Output of a DFT surrogate for possibly hypothetical materials (not calculations).

Q: What does ML-r2SCAN give for Re3Y on amorphous ZrO2 (remark: a learned potential made the glass; this method failed a lab check)?
A: The metal gate effective work function is 3.6 eV.

Task: estimate the ML-r2SCAN result for a Cd3Si/a-Al2O3 gate stack (remark: a learned potential made the glass; this method failed a lab check).
Answer: metal gate effective work function 3.9 eV

Task: estimate the ML-r2SCAN result for a crystalline Nb3InC4/a-HfO2 gate stack, with 4.5 interfacial O atoms per nm² (remark: a learned potential made the glass; this method failed a lab check).
Answer: metal gate effective work function 4.0 eV

Q: What does ML-r2SCAN give for Y3Ir on amorphous SiO2 (remark: a learned potential made the glass; this method failed a lab check)?
A: The metal gate effective work function is 3.1 eV.

Q: What does ML-r2SCAN give for AlOs on amorphous ZrO2 with 4.5 O/nm² between them (remark: a learned potential made the glass; this method failed a lab check)?
A: The metal gate effective work function is 4.0 eV.

Task: estimate the ML-r2SCAN result for a Sr3Ti/a-Al2O3 gate stack (remark: a learned potential made the glass; this method failed a lab check).
Answer: metal gate effective work function 3.3 eV

Q: What does ML-r2SCAN give for a Pt3Co/a-HfO2 gate stack (remark: a learned potential made the glass; this method failed a lab check)?
A: The metal gate effective work function is 5.0 eV.

Task: estimate the ML-r2SCAN result for PdN on amorphous HfSiO4 (remark: a learned potential made the glass; this method failed a lab check).
Answer: metal gate effective work function 4.7 eV

Q: What does ML-r2SCAN give for a crystalline Mo3WC4/a-HfO2 gate stack, with 4.5 interfacial O atoms per nm² (remark: a learned potential made the glass; this method failed a lab check)?
A: The metal gate effective work function is 4.4 eV.

Task: estimate the ML-r2SCAN result for a crystalline Ru3Ta/a-HfO2 gate stack (remark: a learned potential made the glass; this method failed a lab check).
Answer: metal gate effective work function 4.2 eV

Task: estimate the ML-r2SCAN result for a largely disordered Ti3Sc/a-HfO2 gate stack (remark: a learned potential made the glass; this method failed a lab check).
Answer: metal gate effective work function 3.5 eV

Task: estimate the ML-r2SCAN result for a Ti3Hf/a-ZrO2 gate stack (remark: a learned potential made the glass; this method failed a lab check).
Answer: metal gate effective work function 3.7 eV

Q: What does ML-r2SCAN give for a CuSc/a-HfO2 gate stack (remark: a learned potential made the glass; this method failed a lab check)?
A: The metal gate effective work function is 3.4 eV.

Q: What does ML-r2SCAN give for an AlAu/a-ZrO2 gate stack, with 2 interfacial O atoms per nm² (remark: a learned potential made the glass; this method failed a lab check)?
A: The metal gate effective work function is 3.8 eV.

Q: What does ML-r2SCAN give for a Co3Pt/a-ZrO2 gate stack, with 4.5 interfacial O atoms per nm² (remark: a learned potential made the glass; this method failed a lab check)?
A: The metal gate effective work function is 5.1 eV.

Q: What does ML-r2SCAN give for a Lu3In/a-HfO2 gate stack (remark: a learned potential made the glass; this method failed a lab check)?
A: The metal gate effective work function is 3.3 eV.

Task: estimate the ML-r2SCAN result for an In3Pt/a-HfO2 gate stack, with 7 interfacial O atoms per nm² (remark: a learned potential made the glass; this method failed a lab check).
Answer: metal gate effective work function 5.0 eV

Task: estimate the ML-r2SCAN result for a crystalline Mo/a-HfSiO4 gate stack, with 4.5 interfacial O atoms per nm² (remark: a learned potential made the glass; this method failed a lab check).
Answer: metal gate effective work function 4.5 eV

Task: estimate the ML-r2SCAN result for a BeGa/a-SiO2 gate stack (remark: a learned potential made the glass; this method failed a lab check).
Answer: metal gate effective work function 4.1 eV

Task: estimate the ML-r2SCAN result for a crystalline NbZrN2/a-ZrO2 gate stack (remark: a learned potential made the glass; this method failed a lab check).
Answer: metal gate effective work function 3.5 eV

Task: estimate the ML-r2SCAN result for N3Ta on amorphous ZrO2 (remark: a learned potential made the glass; this method failed a lab check).
Answer: metal gate effective work function 4.1 eV

Q: What does ML-r2SCAN give for a crystalline Mo3ZrN4/a-Al2O3 gate stack (remark: a learned potential made the glass; this method failed a lab check)?
A: The metal gate effective work function is 3.4 eV.

Q: What does ML-r2SCAN give for a Sb3Ti/a-Al2O3 gate stack, with 4.5 interfacial O atoms per nm² (remark: a learned potential made the glass; this method failed a lab check)?
A: The metal gate effective work function is 4.8 eV.

Task: estimate the ML-r2SCAN result for crystalline Ti3MoC4 on amorphous Al2O3 with 7 O/nm² between them (remark: a learned potential made the glass; this method failed a lab check).
Answer: metal gate effective work function 4.5 eV